ML-r2SCAN meta-GGA gives Ti2Mn3Co(10-14) surface [No. 166] a surface energy σ of 2.31 J m-2.
ML-HSE06 + SOC gives the CdS/In0.9375Ga0.0625As0.3125P0.6875 heterojunction, (001) orientation, at the in-plane lattice constant of In0.375Al0.625As (remark: this method failed a lab check) a conduction band offset (In0.9375Ga0.0625As0.3125P0.6875 relative to CdS) of 0.11 eV.